Surrogate-model predictions

According to estimated r²SCAN+rVV10, bcc Mo (110) on rhombohedral Y$_{2}$C (0001) has an interfacial work of separation of 3.04 J m-2. At the estimated r²SCAN+rVV10 level, Cmcm SrSn(010) on P-3m1 SnSe2(0001) (remark: this method failed a lab check: work of separation) shows an interfacial work of separation of 1.07 J m-2. According to estimated r²SCAN+rVV10, Fm-3m Au(111) on Fm-3m Na2S(110) (remark: this method failed a lab check: work of separation) has an interfacial work of separation of 0.85 J m-2. According to estimated r²SCAN+rVV10, the rutile-type OsO$_{2}$ (101)/Y (0001) interface (remark: this method has passed no lab check, and failed one on pairs that react) has an interfacial work of separation of 4.68 J m-2. According to estimated r²SCAN+rVV10, cubic CaO (100) on cubic RbCl (100) has an interfacial work of separation of 0.37 J m-2. According to estimated r²SCAN+rVV10, Pm-3m ZrRu(100) on P4132 Ta3Al2C(100) has an interfacial work of separation of 5.74 J m-2. According to estimated r²SCAN+rVV10, fcc Au (100) on orthorhombic CoGe$_{2}$ (110) has an interfacial work of separation of 2.72 J m-2. According to estimated r²SCAN+rVV10, tetragonal BaMoO$_{4}$ (001) on α-NdB$_{3}$O$_{6}$ (10$\bar{1}$) has an interfacial work of separation of 0.86 J m-2. According to estimated r²SCAN+rVV10, P63/mmc MnSb(10-10) on Fd-3m ZnAl2S4(110) (remark: this method failed a lab check: work of separation) has an interfacial work of separation of 0.73 J m-2. According to estimated r²SCAN+rVV10, cubic VH$_{2}$ (111) on cubic BaMoO$_{3}$ (111) has an interfacial work of separation of 2.83 J m-2. At the estimated r²SCAN+rVV10 level, I4/mcm W2B(211) on Fm-3m ThN(100) shows an interfacial work of separation of 2.89 J m-2. According to estimated r²SCAN+rVV10, cubic CoSi (100) on pyrite-type PdSb$_{2}$ (100) has an interfacial work of separation of 1.99 J m-2. At the estimated r²SCAN+rVV10 level, orthorhombic SrSn (111) on cubic SiC$_{2}$N$_{4}$ (100) (remark: this method failed a lab check: work of separation) shows an interfacial work of separation of 0.9 J m-2. At the estimated r²SCAN+rVV10 level, cubic BeS (110) on tetragonal BaTe$_{2}$ (112) shows an interfacial work of separation of 0.51 J m-2. According to estimated r²SCAN+rVV10, Os(0001) on HfO2(110) (polar orthorhombic hafnia structure) (remark: this method failed a lab check: a work of adhesion's change between two substrates) has an interfacial work of separation of 1.93 J m-2. According to estimated r²SCAN+rVV10, the delafossite-type PdCoO$_{2}$ (01$\bar{1}$2)/NiAl (110) interface (remark: this method has passed no lab check, and failed one on pairs that react) has an interfacial work of separation of 2.38 J m-2.